Neural-network predictions for possibly hypothetical materials (not calculations)

compound & symmetry & case & method & result \\
\hline
Mn3Si2Ni5AsO22 & No. 10 & T = 300 K & ML-r2SCAN+U & tunnelling percent of conductivity 3.3 \\
WSe2 (0001)/CaSc2O4 (100) interface & - & - & ML-r2SCAN+rVV10 & interface dipole 0.16 eV \\
ThH10C8Br6 & I-4c2 & - & ML-r2SCAN+SOC & r2SCAN gap with the coupling 3.48 eV \\
Hf5Te8 & No. 216 & - & ML-r2SCAN+rVV10 & states at Fermi level 0.426 per eV per atom \\
Y2Cu3Zn6 & No. 189 & - & ML-r2SCAN meta-GGA & absorption of a small sphere in water (400 to 700 nm) 23.2 μm²/μm³ \\
Ti2MnTe2Se4 & No. 164 & - & ML-r2SCAN+rVV10 & reflectance (550 nm) 36.0 % \\
YIr2O4I & No. 25 & - & ML-r2SCAN meta-GGA & vibrational free energy (1000 K) -266 meV/atom \\
Na3Ba3GaP4 & P63mc & - & ML-r2SCAN shifted to the HSE06 gap & onset of direct absorption at 10 per μm 2.42 eV \\